Surrogate-model predictions

film of sodium chloride (110) on calcium cyanamide (11$\bar{2}$0) by ML-estimated r²SCAN+rVV10 -> ideal work of separation 0.4 J m-2
film of Ti$_{2}$GaN (0001) on tricalcium tungstate (001) by ML-estimated r²SCAN+rVV10 (remark: this method failed a lab check: work of separation) -> ideal work of separation 2.6 J m-2
film of pentatitanium trisilicide (10$\bar{1}$0) on copper tantalum sulfide (100) by ML-estimated r²SCAN+rVV10 (remark: this method failed a lab check: work of separation) -> ideal work of separation 2.4 J m-2
film of yttrium monoselenide (100) on Y$_{3}$Ge$_{5}$ (010) by ML-estimated r²SCAN+rVV10 -> ideal work of separation 1.2 J m-2
Pm-3m BaZrO3(110) on Pca21 PtGeSe(010) by ML-estimated r²SCAN+rVV10 -> ideal work of separation 0.5 J m-2
vanadium (110)/Sn-terminated strontium stannate (010) by ML-estimated r²SCAN+rVV10 (remark: this method failed a lab check: a work of adhesion's change between two substrates) -> ideal work of separation 4.6 J m-2
film of CaAg (010) on ScPd$_{3}$ (110) by ML-estimated r²SCAN+rVV10 -> ideal work of separation 2.9 J m-2
film of AlB2-type yttrium disilicide (11$\bar{2}$0) on potassium chloride (110) by ML-estimated r²SCAN+rVV10 (remark: this method failed a lab check: work of separation) -> ideal work of separation 0.3 J m-2
film of iron carbide (010) on PdCu$_{3}$ (111) by ML-estimated r²SCAN+rVV10 -> ideal work of separation 3.7 J m-2
Pm-3m Ti3InN(100) on Pm-3m BaZrO3(100) by ML-estimated r²SCAN+rVV10 (remark: this method failed a lab check: work of separation) -> ideal work of separation 3.2 J m-2
Fm-3m Al(111) on Pmc21 AlInN2(010) [wurtzite (10-10)] by ML-estimated r²SCAN+rVV10 (remark: this method failed a lab check: work of separation) -> ideal work of separation 2.3 J m-2
film of osmium (10$\bar{1}$0) on Ni$_{3}$Sn$_{4}$ (001) by ML-estimated r²SCAN+rVV10 -> ideal work of separation 3.9 J m-2
film of Sr$_{3}$GaN$_{3}$ (0001) on germanium monosulfide (100) by ML-estimated r²SCAN+rVV10 -> ideal work of separation 0.8 J m-2
film of Zr$_{9}$S$_{2}$ (001) on tantalum (110) by ML-estimated r²SCAN+rVV10 -> ideal work of separation 4 J m-2
film of praseodymium nitride (100) on lead sulfide (111) by ML-estimated r²SCAN+rVV10 -> ideal work of separation 0.4 J m-2
Pm-3m SrZrO3(110) on I-42d CdSnAs2(110) by ML-estimated r²SCAN+rVV10 -> ideal work of separation 1.2 J m-2
film of MgPd (100) on strontium orthotitanate (001) by ML-estimated r²SCAN+rVV10 (remark: this method failed a lab check: work of separation) -> ideal work of separation 1 J m-2
film of zirconium monotelluride (10$\bar{1}$1) on dysprosium chloride (021) by ML-estimated r²SCAN+rVV10 (remark: this method failed a lab check: work of separation) -> ideal work of separation 1 J m-2
film of germanium difluoride (100) on beryllium oxide (10$\bar{1}$0) by ML-estimated r²SCAN+rVV10 -> ideal work of separation 0.5 J m-2
film of yttrium phosphide (100) on dicesium trisulfide (110) by ML-estimated r²SCAN+rVV10 (remark: this method failed a lab check: work of separation) -> ideal work of separation 0.3 J m-2
film of niobium arsenide (001) on zinc thioaluminate (110) by ML-estimated r²SCAN+rVV10 (remark: this method failed a lab check: work of separation) -> ideal work of separation 2.3 J m-2
film of magnesium sulfide (100) on strontium titanate (100) by ML-estimated r²SCAN+rVV10 -> ideal work of separation 0.7 J m-2
film of YbHg (111) on lithium antimonide (110) by ML-estimated r²SCAN+rVV10 (remark: this method failed a lab check: work of separation) -> ideal work of separation 1.2 J m-2
film of silver (111) on lanthanum dihydride (110) by ML-estimated r²SCAN+rVV10 -> ideal work of separation 1.4 J m-2